Estimated by a model fitted to DFT

compound & symmetry & case & theory & remark & result \\
\hline
monoclinic HfO2 & - & complex of the Sr_Hf substitutional defect and one Be atom in place of a host Hf atom at nearest-neighbour separation & ML-HSE06 & shallow levels aren't counted & ε(-2/-4) above the valence band maximum 2.41 eV \\
bixbyite In2O3 & - & Cl on O's site next to interstitial Mn & estimated HSE06 & - & neutral binding energy -0.05 eV \\
CaF2 & - & Re atom at an interstitial site, q = +1, fluorite-type & ML-r2SCAN & - & migration energy 2.12 eV \\
Si2N2O & Cmc21 & C replacing an O atom next to Cl in place of one O atom & ML-predicted HSE06 & - & binding energy of the neutral pair 3.03 eV \\
wurtzite AlN & - & Fe interstitial as a nearest neighbour of Ba substituting for Al & ML-predicted HSE06 & shallow levels aren't counted & 0/-1 level, VBM-referenced 4.06 eV \\
monoclinic ZrO2 & - & complex of a Re atom occupying a Zr site and Sc replacing a Zr atom & ML-estimated HSE06 & - & association energy for Re_Zr(0) + Sc_Zr(-1) → Re_Zr–Sc_Zr(-1) 0.07 eV \\
corundum (Al2O3) & - & Sn substituting for Al in the first coordination shell of Zn on the Al sublattice & ML-predicted HSE06 & - & binding energy (positive if they attract) (Sn_Al(+1) + Zn_Al(0) → Sn_Al–Zn_Al(+1)) 0.11 eV \\
3C-SiC & - & As substituting C and migrating via a C vacancy, q = -2 & surrogate HSE06 & - & long-range migration barrier 4.04 eV \\
hafnon (HfSiO4) & - & B on Si's site next to Zn on Si's site & surrogate HSE06 & shallow levels aren't counted & thermodynamic charge transition level (0/-1) from the valence band 1.23 eV \\
TaC & Fm-3m & vacancy-mediated gold diffusion, rock-salt, on Ta's site, paired with a vacancy of Ta & surrogate r2SCAN & - & migration barrier 4.81 eV \\
zinc-blende GaP & F-43m & Ti-on-Ga substitution directly beside the Nb-on-Ga substitution & ML-HSE06 & shallow levels aren't counted & +1/0 transition level relative to the CBM (downward) 1.07 eV \\
zinc-blende GaAs & - & O on As's site next to Se on As's site & ML-predicted HSE06 & - & E_B (neutral) 1.16 eV \\
zinc-blende CdTe & F-43m & N_Te-Cl_i complex & ML-estimated HSE06 & - & pair binding energy at total charge -2 -0.11 eV \\
AlAs & - & N_As–V_As complex [+1], zinc-blende & ML-estimated HSE06 & - & migration enthalpy 2.74 eV \\
zinc-blende GaSb & - & P at a site normally held by Sb in the first coordination shell of an extra Fe atom between lattice sites & ML-estimated HSE06 & - & binding energy for E_F pinned at mid-gap 0.12 eV \\
Ge & Fd-3m & interstitial Te diffusion, diamond-cubic, charge 0 & surrogate r2SCAN & - & migration enthalpy 1.3 eV \\
rhombohedral LaAlO3 & R-3c & nearest-neighbour configuration of P occupying one Al site and an interstitial Ni atom & surrogate HSE06 & shallow levels aren't counted & CBM-referenced depth of ε(0/-1) 0.17 eV \\
α-quartz SiO2 & - & Hf on Si's site next to Na on Si's site & surrogate HSE06 & - & energy lowering upon pairing, Hf_Si(0) + Na_Si(0) → Hf_Si–Na_Si(0) 1.21 eV \\
β-Ga2O3 & - & Mo on Ga's site next to Sb on Ga's site & ML-predicted HSE06 & - & binding energy (positive if they attract) (Mo_Ga(+3) + Sb_Ga(+2) → Mo_Ga–Sb_Ga(+5)) -1.95 eV \\
SiGe & - & +2 state of the Ni interstitial, ordered zinc-blende & ML-predicted r2SCAN & - & energy barrier for diffusion (excluding formation) 0.65 eV \\
beta-Si3N4 & - & Si_N substitution beside a Be_Si substitution & estimated HSE06 & shallow levels aren't counted & ε(0/-1) above the valence band maximum 2.7 eV \\
hexagonal La2O3 & - & Al at a site normally held by La directly beside substitutional Te on the O site & ML-HSE06 & shallow levels aren't counted & ε(+8/+6) − E_V 0.3 eV \\
2H-WS2 & - & S monovacancy in the first coordination shell of F substituting for S & ML-predicted HSE06 & - & binding energy associated with F_S(0) + v_S(0) → F_S–v_S(0) 0.28 eV \\
MgO & Fm-3m & Be_Mg-N_i complex & estimated HSE06 & shallow levels aren't counted & energy of the +3/+2 transition above the valence band top 0.65 eV \\